Rough figures, taken from calculations and perturbed at random

Calculations on diffusion of the W_Al-V_Al complex in Al with approximate DFT (r2SCAN) yield an energy barrier for three-dimensional migration of 2.96 eV. With approximate hybrid DFT (HSE06), we obtain for C_S–Ti_Mo in 2H-MoS2 (P6_3/mmc, hexagonal) a (0/1−) thermodynamic transition level above the valence band edge of 0.15 eV. Calculations on N on O's site next to Ta on Hf's site in monoclinic HfO2 (P21/c) with approximate hybrid DFT (HSE06) yield an association energy for N_O′ + Ta_Hf^× -> (N_O–Ta_Hf)′ (positive means attraction) of 0.29 eV. Calculations on Hf_Al–Hf_Al in alpha-Al2O3 (R-3c, rhombohedral) with approximate hybrid DFT (HSE06) (remark: some electrons of Hf_Al–Hf_Al(-3) may be the host's own) yield a (2−/3−) thermodynamic transition level above the valence band edge of 7.27 eV. Calculations on N_P–O_P in InP (indium phosphide) with approximate hybrid DFT (HSE06) yield a (0/1−) thermodynamic transition level above the valence band edge of 1.69 eV. With approximate DFT (r2SCAN), we obtain for diffusion of the Nb_Pt-V_Pt complex in Pt (remark: The lowest form has the vacancy as far from the guest as the definition allows, so they may repel, and be kept together only by the definition) an energy barrier for three-dimensional migration of 2.63 eV. Calculations on Li_Zn–V_In in InGaZnO4 (indium gallium zinc oxide) (P2/m, monoclinic) (chemically ordered alloy) with approximate hybrid DFT (HSE06) (remark: the host may rearrange around Li_Zn–v_In(-1); Li_Zn–v_In can rearrange into a lower defect) yield a (1−/3−) thermodynamic transition level above the valence band edge of 1.93 eV. Calculations on a Cl dopant on a C site paired with a vanadium dopant on a Si site in 4H-SiC (P6_3mc, hexagonal) with approximate hybrid DFT (HSE06) yield a (0/1−) thermodynamic transition level above the valence band edge of 2.84 eV. With approximate hybrid DFT (HSE06), we obtain for Ga_Si–F_i in zinc-blende Si0.5Ge0.5 (chemically ordered alloy) (remark: Ga_Si–F_i(0) can rearrange into a lower defect; Ga_Si–F_i can rearrange into a lower defect) a (0/2−) thermodynamic transition level above the valence band edge of 1.22 eV. Calculations on N on O's site next to Ti on Hf's site in HfSiO4 (I41/amd) with approximate hybrid DFT (HSE06) yield an association energy for N_O^••• + Ti_Hf^× -> (N_O–Ti_Hf)^••• (positive means attraction) of 1.49 eV. With approximate hybrid DFT (HSE06), we obtain for Be_Al–V_N in AlN (aluminum nitride) (remark: at or just beyond a band edge in HSE06) a (1−/2−) thermodynamic transition level above the valence band edge of 5.76 eV. With approximate hybrid DFT (HSE06), we obtain for N on O's site next to N on O's site in rhombohedral LaAlO3 (R-3c) (remark: the host may rearrange around N_O(+2)) an association energy for N_O^•• + N_O^•• -> (N_O–N_O)^•••• (positive means attraction) of 3.31 eV. Calculations on interstitial vanadium diffusion in bixbyite Sc2O3 (q=+2, unpaired electrons: 3) with approximate DFT (r2SCAN) yield an energy barrier for three-dimensional migration of 2.72 eV. With approximate hybrid DFT (HSE06), we obtain for Cl on Se's site next to N on Se's site in zinc-blende ZnSe (F-43m) an association energy for neutral pair from neutral constituents (positive means attraction) of 2.84 eV. Calculations on La_Hf–Sc_Hf in ordered Hf0.5Zr0.5O2 (Pc, monoclinic) (chemically ordered alloy) with approximate hybrid DFT (HSE06) yield an association energy for La_Hf′ + Sc_Hf′ -> (La_Hf–Sc_Hf)′′ (positive means attraction) of -0.03 eV. Calculations on Al_Ga–Hf_Ga in β-Ga2O3 with approximate hybrid DFT (HSE06) yield an association energy for neutral pair from neutral constituents (positive means attraction) of 0.23 eV.